ML-HSE06 on a learned potential's paths predicts that interstitial Y diffusion in Se3Y2 (space group Ia-3, #206) (ion charge: 3, path: the easiest) has a migration barrier of 1.8 eV.
ML-HSE06 on a learned potential's paths gives O migration by the vacancy mechanism in Nd2O(CN2)2 (space group C2/c) (charge: -2, path: the easiest) a migration barrier of 1.5 eV.
ML-r²SCAN on a learned potential's paths predicts that Se migration by the vacancy mechanism in W3Se4 (space group R-3) (path: the easiest) has a migration barrier of 1.6 eV.
ML-HSE06 on a learned potential's paths predicts that Y diffusion via vacancies in B2Cs3O6Y (space group P-3m1, #164) (ion charge: 3, path: the easiest) has a migration barrier of 2.4 eV.
ML-r²SCAN on a learned potential's paths predicts that interstitial Na diffusion in Mo3NaO10Rb (space group Pnma, #62) (ion charge: 1, path: the easiest) has a migration barrier of 0.5 eV.
ML-HSE06 on a learned potential's paths predicts that O migration by the vacancy mechanism in BiAlO3 (space group C2) (charge: -2, path: the easiest) has a migration barrier of 0.6 eV.
ML-r²SCAN on a learned potential's paths predicts that interstitial Cu diffusion in Cu3PS4 (space group Pmn2_1, #31) (ion charge: 1, path: the easiest) has a migration barrier of 0.2 eV.
ML-r²SCAN on a learned potential's paths gives Ge diffusion via vacancies in GeO3Zn (space group R-3, #148) (ion charge: 3, path: the easiest) a migration barrier of 1.8 eV.
ML-r²SCAN on a learned potential's paths gives interstitial Sc diffusion in fcc Sc (path: the easiest) a migration barrier of 0.2 eV.
ML-r²SCAN+rVV10 on a learned potential's paths predicts that Li diffusion via vacancies in HfLiS4Sc (space group P2_1/c, #14) (ion charge: 1, path: the easiest) has a migration barrier of 0.8 eV.
ML-r²SCAN on a learned potential's paths predicts that O diffusion via vacancies in BiGaO3 (space group P6_3/mmc, #194) (ion charge: -2, path: the easiest) has a migration barrier of 0.7 eV.
ML-r²SCAN on a learned potential's paths gives Zn migration by the interstitial mechanism in ZnGa2S4 (space group Imma) (charge: 2, path: the easiest) a migration barrier of 0.4 eV.